Task: estimate the ML-r2SCAN+rVV10 result for Rb2Ge3Br8 (C2/m, no. 12).
Answer: me* 0.60 m_e

Q: What does ML-r2SCAN meta-GGA give for Zn3Ge2N10 (Pna2_1, no. 33)?
A: The me* is 0.94 m_e.

Q: What does ML-r2SCAN meta-GGA give for Cd2TaN3 (C2/c)?
A: The me* is 0.59 m_e.

Q: What does ML-r2SCAN meta-GGA give for WB6O12 (R-3, no. 148)?
A: The me* is 7.0 m_e.

Task: estimate the ML-r2SCAN meta-GGA result for ordered BaHf0.5Ti0.5Ge3Se9 (P-6m2, no. 187).
Answer: me* 1.22 m_e

Task: estimate the ML-r2SCAN+rVV10 result for ordered Mg0.5Hg0.5In2Se4 (F-43m, no. 216).
Answer: me* 0.088 m_e

Q: What does ML-r2SCAN meta-GGA give for hafnium tungstate (Cm, no. 8)?
A: The me* is 1.49 m_e.

Q: What does ML-r2SCAN+rVV10 give for Y3CuTe5 (Pbam, no. 55)?
A: The me* is 0.50 m_e.

Q: What does ML-r2SCAN meta-GGA give for Be2GaPN4 (Pnma, no. 62)?
A: The me* is 0.48 m_e.

Q: What does ML-r2SCAN+rVV10 give for Sr2GaB3Br4Cl12 (P1)?
A: The me* is 1.34 m_e.

Q: What does ML-r2SCAN meta-GGA give for Sc2Zn3Ag6Ge3Te3S13 (P-1, no. 2)?
A: The me* is 0.94 m_e.

Q: What does ML-r2SCAN meta-GGA give for Cs4Be3O5 (C2/c, no. 15)?
A: The me* is 0.48 m_e.

Task: estimate the ML-r2SCAN+rVV10, without spin-orbit coupling, over all directions result for BeS (F-43m).
Answer: me* 0.38 m_e

Task: estimate the ML-r2SCAN+rVV10 result for C6H12P4OS (P-1, no. 2).
Answer: me* 3.2 m_e

Task: estimate the ML-r2SCAN, without spin-orbit coupling, over all directions result for ordered In1.5Ga0.5SiI2 (Cmmm, no. 65).
Answer: me* 0.243 m_e

Task: estimate the ML-r2SCAN+rVV10 result for CaBa2Se3 (P-3m1, no. 164).
Answer: me* 0.44 m_e

Task: estimate the ML-r2SCAN+rVV10 result for C10H8Br6O7 (P-1).
Answer: me* 7.1 m_e

Task: estimate the ML-r2SCAN+U+rVV10 result for Cs3KV3I12Br2 (P21).
Answer: me* 8.6 m_e

Q: What does ML-r2SCAN meta-GGA give for K2HAsO3 (Pmn2_1, no. 31)?
A: The me* is 1.33 m_e.

Q: What does ML-r2SCAN meta-GGA give for Pr6DyTmAl4O18 (P-3m1)?
A: The me* is 1.09 m_e.

Task: estimate the ML-r2SCAN meta-GGA result for Na4CaSi2Se6 (C2).
Answer: me* 0.76 m_e

Task: estimate the ML-r2SCAN+rVV10 result for AgBiSnS3 (P21/m).
Answer: me* 0.39 m_e

Q: What does ML-r2SCAN+rVV10 give for Rb8Y2Cd3Sn3Br18Cl8 (P2_1/c, no. 14)?
A: The me* is 0.89 m_e.

Task: estimate the ML-r2SCAN+rVV10 result for C16H13NO3 (Pmn2_1, no. 31).
Answer: me* 6.6 m_e

Task: estimate the ML-r2SCAN+rVV10 result for Ba8As5Br (I-4, no. 82).
Answer: me* 0.58 m_e

Q: What does ML-r2SCAN+rVV10 give for Cs3Rb2NaCl6 (C2/m, no. 12)?
A: The me* is 0.43 m_e.

Task: estimate the ML-r2SCAN+rVV10 result for NiCoCrNbO6 (R3, no. 146).
Answer: me* 6.5 m_e

Q: What does ML-r2SCAN meta-GGA give for lithium aluminium oxide (Fd-3m, no. 227)?
A: The me* is 0.49 m_e.

Q: What does ML-r2SCAN meta-GGA give for LiP3O8 (R-3m)?
A: The me* is 0.59 m_e.

Q: What does ML-r2SCAN+rVV10 give for K5PtSeI7 (C2/c, no. 15)?
A: The me* is 1.01 m_e.

Q: What does ML-r2SCAN+rVV10 give for BaSrCa2Hg2Se6 (P1)?
A: The me* is 0.30 m_e.

Q: What does ML-r2SCAN+U+rVV10 give for I4H16Mn2N2O14P2 (P2_1/c, no. 14)?
A: The me* is 2.25 m_e.